Calculated results with some random noise added

Q: What does approximate DFT-HSE06 give for the complex formed by F incorporated on the O sublattice and a H interstitial in hafnium silicate (HfSiO4) in I41/amd?
A: The association energy for F_O^+ + H_i^- -> (F_O-H_i)^0 (> 0 is attractive) is 1.36 eV.

Task: estimate the approximate DFT-HSE06 result for the complex formed by As incorporated on the N sublattice and a vacant Ga site in gallium nitride (GaN) (remark: As_N–v_Ga(0) can rearrange into a lower defect; As_N–v_Ga can rearrange into a lower defect).
Answer: association energy for Fermi level at the valence band maximum (> 0 is attractive) 2.75 eV

Q: What does approximate DFT-HSE06 give for F on O's site next to a vacancy of O in Si2N2O in Cmc21?
A: The charge-state transition level (+/−) referenced to the VBM is 4.1 eV.

Q: What does approximate DFT-HSE06 give for the complex formed by C incorporated on the O sublattice and Ga incorporated on the Al sublattice in alpha-aluminum oxide?
A: The charge-state transition level (−/2−) referenced to the VBM is 5.24 eV.

Q: What does approximate DFT-HSE06 give for the complex formed by Si incorporated on the Hf sublattice and a N interstitial in monoclinic hafnia in P21/c (remark: N_i can rearrange into a lower defect)?
A: The association energy for Si_Hf^+ + N_i^3+ + h⁺ -> (Si_Hf-N_i)^5+ (> 0 is attractive) is 2.59 eV.

Q: What does approximate DFT-HSE06 give for the complex formed by Sr incorporated on the Zr sublattice and a F interstitial in monoclinic zirconium dioxide (remark: Sr_Zr–F_i(0) can rearrange into a lower defect; the host may rearrange around Sr_Zr–F_i(0); Sr_Zr–F_i can rearrange into a lower defect; the host may rearrange around Sr_Zr(0); the host may rearrange around F_i(0); F_i can rearrange into a lower defect)?
A: The association energy for neutral pair from neutral constituents (> 0 is attractive) is 1.71 eV.

Task: estimate the approximate DFT-HSE06 result for the complex formed by Ga incorporated on the Si sublattice and Ga incorporated on the Si sublattice in α-quartz silica.
Answer: association energy for Ga_Si^0 + Ga_Si^0 -> (Ga_Si-Ga_Si)^0 (> 0 is attractive) 0.93 eV

Task: estimate the approximate DFT-HSE06 result for the complex formed by Ga incorporated on the Al sublattice and Sc incorporated on the Al sublattice in aluminum nitride (AlN) (remark: at or just beyond a band edge in HSE06).
Answer: charge-state transition level (0/−) referenced to the VBM 6.04 eV

Q: What does approximate DFT-HSE06 give for the complex formed by Al incorporated on the In sublattice and Ga incorporated on the In sublattice in cubic indium(III) oxide?
A: The association energy for Al_In^0 + Ga_In^0 -> (Al_In-Ga_In)^0 (> 0 is attractive) is -0.08 eV.

Task: estimate the approximate DFT-HSE06 result for the complex formed by Sn incorporated on the In sublattice and a vacant Zn site in IGZO (InGaZnO4) in P2/m (ordered arrangement of the alloy atoms) (remark: the host may rearrange around Sn_In–v_Zn(+1); Sn_In–v_Zn can rearrange into a lower defect; the host may rearrange around v_Zn(+1); a lower state of v_Zn(+1) may be missing).
Answer: association energy for Fermi level at the valence band maximum (> 0 is attractive) -1.11 eV

Q: What does approximate DFT-HSE06 give for the complex formed by Si on the C site and an O interstitial in 4H-silicon carbide?
A: The charge-state transition level (0/2−) referenced to the VBM is 3.09 eV.

Q: What does approximate DFT-r2SCAN give for Si_i diffusion in gallium arsenide (GaAs) (q = +2)?
A: The ΔEm for 3D migration is 1.49 eV.

Q: What does approximate DFT-HSE06 give for the complex formed by Si incorporated on the Al sublattice and a vacant La site in rhombohedral LAO?
A: The association energy for Si_Al^+ + Va_La^2- -> (Si_Al-Va_La)^- (> 0 is attractive) is 0.23 eV.

Q: What does approximate DFT-HSE06 give for the complex formed by La incorporated on the Zr sublattice and a H interstitial in ordered Hf0.5Zr0.5O2 in Pc (ordered arrangement of the alloy atoms)?
A: The charge-state transition level (0/2−) referenced to the VBM is 3.81 eV.

Q: What does approximate DFT-HSE06 give for the complex formed by S incorporated on the O sublattice and an O interstitial in beta-gallium(III) oxide in C2/m?
A: The association energy for S_O^0 + O_i^0 -> (S_O-O_i)^0 (> 0 is attractive) is 1.25 eV.